Estimates, from a fitted model

# ML-estimated elastic constant C11 [gigapascals]
Ba3NiO12Ta2Tb2, 250
Ni0.99Cu0.01O2H2, 160
Ta0.08Al0.88Nb0.1Ni2.94, 240
Sr(BrO3)2, 56
NiAlMg2, 120
TaTiV, 180
Ni8O, 280
KPrEu2Se4, 80
Li2Mg3In2F14, 120
Ti3Ge, 210
In3CoO6, 270
Ar0.42Os0.58, 300
AlBr0.97O0.03, 40
SO, 18
Se0.76Mn0.24, 66
Ca0.04Eu0.96, 20
DyCo2B2N, 350
MgS2, 120
Cu0.98Au0.02, 170
Mn0.94O0.9S0.1, 190
Sr4MgB12C2S27, 61
Ti5Si2.6Ge0.4, 280
LaCaSi, 90
AuSi2, 170
V0.8Cr0.2, 250
RhPt3 (Fm-3m, #225), 330
Mg3Sc2Si3O12, 280
Al0.78Zn0.22, 120
ZnCaC2O6, 210
Ti0.6816V0.2272Be0.142Cu2.9492, 220
GdSb3, 90
Pt0.04Ag0.96, 140